Ni5Au2O8 [I4/mmm]
functional: ML-r²SCAN
strongest infrared line's intensity: 3096 km/mol

Al<sub>4</sub>K<sub>5</sub>Si<sub>4</sub>O<sub>16</sub>F [I-4]
functional: ML-r²SCAN
strongest infrared line's intensity: 3947 km/mol

LuBi<sub>2</sub>CaO<sub>6</sub> [R3]
functional: ML-r²SCAN+U and HSE06
strongest infrared line's intensity: 1897 km/mol

AlTiNbO6 [I4]
functional: ML-r²SCAN+U and HSE06
strongest infrared line's intensity: 3046 km/mol